A fitted model's guesses for real and hypothetical materials (not simulated directly)

ML-r²SCAN gives amorphous SiO2/HfO2 with an oxide layer of 50% Al and 50% V (remark: a learned potential made the glass; this method failed a lab check; the HfO2 is largely crystalline) a threshold voltage shift of 0.03 V.

ML-r2SCAN+rVV10 with HSE06 band edges gives a hexagonal Co (0001) contact to Na₂O (111) (remark: this method failed a lab check) a Schottky barrier height for electrons of 2.7 eV.